# Learned estimates of DFT results for known or invented materials

When BaRhGa (P213) is calculated with ML-r2SCAN meta-GGA, the shear modulus is 14.1 GPa.